# Values estimated by a neural network for materials that may not exist

With ML-DFT (r2SCAN), we obtain for HfNbC2 [R-3m] an estimated band gap Eg of 0.0 eV.
Calculations on monoclinic Mn26Cr15Pd39 [Pc, no. 7] with ML-DFT (r2SCAN) yield a plasma frequency ωp of 2.3 eV.
With ML-r2SCAN+rVV10, we obtain for cubic Pd(100)/rhombohedral ZnPtF6(01-12), coincidence cell 2 (remark: this method failed a lab check) a work of interfacial separation of 0.7 J m-2.
Calculations on an a-Y0.7Nb0.3O1.8/SiGe3 gate stack with ML-r2SCAN with hybrid band edges (remark: a learned potential made the glass; this method failed a lab check) yield an electron barrier height of 1.7 eV.
With ML-r2SCAN+rVV10, we obtain for tetragonal K2Cu3Ag8Br24 [P4/mmm, no. 123] an estimated band gap Eg of 0.0 eV.
With ML-r2SCAN+rVV10, we obtain for orthorhombic Hg(NH2)Cl [Pmma, no. 51] an electron band mass of 0.5 mₑ.
Calculations on a (310)-oriented surface of cubic PbIn7 [P-43m, no. 215] with ML-DFT (r2SCAN) yield a specific surface energy of 0.4 J m-2.
With ML-r2SCAN with HSE06 band edges, we obtain for boron substituting for carbon (BC) in monoclinic C16H10 [P2_1/c, no. 14] (remark: further charges may be stable) a transition level ε(−1/0) measured from the VBM of 1.7 eV.
Calculations on a neutral N vacancy in Hf3WN6 [Iba2] (N-rich) with ML-DFT (r2SCAN) yield an E_form of 3.0 eV.
Calculations on monoclinic Ba2Cu2ThSe5 [C2/m, no. 12] (for T = 300 K) with ML-r2SCAN+rVV10 yield a lattice thermal conductivity without isotope scattering of 1.8 W m-1 K-1.
Calculations on orthorhombic BaAgScS3 [Ibam, no. 72] (for T = 300 K) with ML-DFT (r2SCAN) yield a lattice thermal conductivity without isotope scattering of 1.3 W m-1 K-1.
Calculations on the interface of PbTiO3 with PbSnO3 grown on SrTiO3(001) with an ML model of a dielectric-dependent hybrid+SOC (remark: this method failed a lab check) yield a valence band offset Ev(PbTiO3) − Ev(PbSnO3) of 0.6 eV.